Rough figures, taken from calculations and perturbed at random.

If approximate hybrid DFT (HSE06) is used for the S_{C}–Va_{Si} pair in 4H-CSi (remark: S_C–v_Si can rearrange into a lower defect; v_Si can rearrange into a lower defect), the resulting binding energy E_b (S_{C}^{+1} + Va_{Si}^{-2} -> (S_{C}–Va_{Si})^{-1}, positive = bound) is 5.7 eV.
Approximate hybrid DFT (HSE06) | N on P's site next to a vacancy of P in zinc-blende GaP (F-43m) (remark: N_P–v_P can rearrange into a lower defect; v_P can rearrange into a lower defect) | binding energy E_b (N_{P}^{0} + Va_{P}^{+3} -> (N_{P}–Va_{P})^{+3}, positive = bound) | 0.22 eV
For the binding energy E_b (C_{O}^{-1} + Mg_{Al}^{-1} -> (C_{O}–Mg_{Al})^{-2}, positive = bound) for C on O's site next to Mg on Al's site in α-Al2O3 (R-3c), the approximate PBE0 value is -1.2 eV.
In approximate DFT (r2SCAN), the binding energy E_b (Va_{Al}^{-1} + H_{i}^{+1} -> (Va_{Al}–H_{i})^{0}, positive = bound) associated with the Va_{Al}–H_{i} pair in sapphire (Al2O3) (remark: v_Al can rearrange into a lower defect) is about 2.4 eV.
The table lists the approximate DFT (r2SCAN) binding energy E_b (B_{C}^{+1} + C_{i}^{+2} -> (B_{C}–C_{i})^{+3}, positive = bound) for the B_{C}–C_{i} pair in 4H-CSi (P6_3mc) (remark: B_C–C_i(+3) has rearranged away from the named sites) as about 4.6 eV.
The approximate hybrid DFT (HSE06) value of the binding energy E_b (E_F at midgap, positive = bound) for La on Ca's site next to interstitial H in CaF2 (Fm-3m) (remark: La_Ca–H_i(+2) is lower with its parts further apart) is about -1.0 eV.
As for the Va_{Ge}–H_{i} pair in Ge, the binding energy E_b (Va_{Ge}^{-1} + H_{i}^{+1} -> (Va_{Ge}–H_{i})^{0}, positive = bound) with approximate DFT (r2SCAN) comes out at about 1.84 eV.
For the Ga_{Zn}–O_{i} pair in monoclinic GaInO4Zn (P2/m, ordered alloy), the approximate DFT (r2SCAN) binding energy E_b (Ga_{Zn}^{+1} + O_{i}^{-2} -> (Ga_{Zn}–O_{i})^{-1}, positive = bound) is about 1.0 eV.
